PtPb4 in contact with AlGaN2(10-10) | ML-r2SCAN with HSE06 band edges (remark: this method failed a lab check) | n-type Schottky barrier height: 2.1 eV
trigonal Co2Al4O9 in P-3c1, for T = 300 K | ML-r2SCAN meta-GGA | κL (isotopically pure): 32 W/(m K)
monoclinic La2Si2O7 in Cc | ML-r2SCAN meta-GGA | static εr: 14
monoclinic Tl2TiO3 in P21/m, titanium vacancy, in the growth regime where the defect forms most readily | ML-r2SCAN with HSE06 band edges (remark: further charges may be stable) | formation energy with the Fermi level at midgap: 1.5 eV